Machine-learning estimates, not calculations

compound & functional & remark & W$_{sep}$ [J m-2] \\
\hline
HfO$_2$ (001) (P4$_2$/nmc) with a PtAl (100) (P2$_1$3) overlayer & ML-r2SCAN+rVV10 & this method failed a lab check: work of separation & 1.8 \\
Fe (110)/ruthenium diboride-structured RuB$_2$ (110) interface & ML-r2SCAN+rVV10 & this method has passed no lab check, and failed one on pairs that react & 4.64 \\
Ti$_3$Se$_4$ (11$\bar{2}$0) (P6$_3$/m) with a TaO$_2$ (110) (P4$_2$/mnm) overlayer & ML-r2SCAN+rVV10 & - & 0.6 \\
BN (110) (F$\bar{4}$3m) with a Cs$_2$HgO$_2$ (001) (I4/mmm) overlayer & ML-r2SCAN+rVV10 & - & 0.4 \\
InSb (111)A (F$\bar{4}$3m) with a Pt$_3$Ge (101) (I4/mcm) overlayer & ML-r2SCAN+rVV10 & this method failed a lab check: work of separation & 1.74 \\
Zr (0001) (P6$_3$/mmc) with a Pd$_2$Si (11$\bar{2}$1) (P$\bar{6}$2m) overlayer & ML-r2SCAN+rVV10 & - & 3.8 \\
P-6m2 ZrTe(11-20) on Fd-3m Si(100) & ML-r2SCAN+rVV10 & this method failed a lab check: work of separation & 2.12 \\
TiSi (001) (Pnma) with a HoRh (111) (Pm$\bar{3}$m) overlayer & ML-r2SCAN+rVV10 & - & 3.37 \\
BeO (0001)A (P6$_3$mc) with a MoO$_2$ (010) (P2$_1$/c) overlayer & ML-r2SCAN+rVV10 & this method failed a lab check: work of separation & 3.99 \\
PbTiO$_3$ (100) (Pm$\bar{3}$m) with a TmMg (100) (Pm$\bar{3}$m) overlayer & ML-r2SCAN+rVV10 & this method failed a lab check: work of separation & 3.02 \\
MgAg (100) (Pm$\bar{3}$m) with a Mo$_3$Ge (100) (Pm$\bar{3}$n) overlayer & ML-r2SCAN+rVV10 & - & 2.63 \\
P6/mmm VB2(10-11) on I4/mcm CuAl2(101) & ML-r2SCAN+rVV10 & - & 2.46 \\
Al$_2$O$_3$ (0001) (R$\bar{3}$c) with a Ta$_3$AlC$_2$ (0001) (P6$_3$/mmc) overlayer & ML-r2SCAN+rVV10 & this method failed a lab check: work of separation & 1.55 \\
LaZn (100) (Pm$\bar{3}$m) with a TaN (10$\bar{1}$1) (P$\bar{6}$2m) overlayer & ML-r2SCAN+rVV10 & - & 2.65 \\
Pm-3m SrMg(110) on R3m BaTiO3(11-20) & ML-r2SCAN+rVV10 & this method failed a lab check: work of separation & 1.9 \\
MoC (11$\bar{2}$0) (P$\bar{6}$m2) with a Nb$_5$Se$_4$ (100) (I4/m) overlayer & ML-r2SCAN+rVV10 & - & 1.75 \\